formula  space group  method  imaginary dielectric function ε2 (interband only) at 3 eV
Zr2WZnC  P-6m2  ML-r2SCAN  15.6
Pd₃Sn₂Te₂  I2₁3, No. 199  ML-r2SCAN  13.2
Ti2WZrC3  Cm  ML-r2SCAN  13.0
Ca3Pt3Zn8  Immm  ML-r2SCAN  7.75